Values estimated by a neural network:

Within ML-r²SCAN+rVV10, amorphous Ge41S20Te39 (remark: a learned potential made the glass) is found to have a dens. of 4.79 g/cm^3.
a-Zn–W–Te–O (31.5 at.% Zn, 5.5 at.% W, 5 at.% Te and 58 at.% O) was studied in ML-r²SCAN+rVV10 (remark: a learned potential made the glass), where its dens. equals 5.94 g/cm^3.
Within ML-r²SCAN+rVV10, a-GeSbTeSe (atomic ratio Ge:Sb:Te:Se = 16:25:5:54) (remark: a learned potential made the glass) is found to have a dens. of 4.91 g/cm^3.
a-Si–Al–K–Ti–O (21.1 at.% Si, 6.7 at.% Al, 5.2 at.% K, 4.1 at.% Ti and 63 at.% O) was studied in ML-r²SCAN+rVV10 (remark: a learned potential made the glass), where its dens. equals 2.37 g/cm^3.